Properties predicted by machine learning for possibly hypothetical materials (not calculations).

Pt2AuZn5 (space group Fmmm) by ML-r²SCAN -> ε_2^inter(5 eV) 6.4
Pd4GaIn (space group Cmmm) by ML-r²SCAN -> ε_2^inter(5 eV) 6.4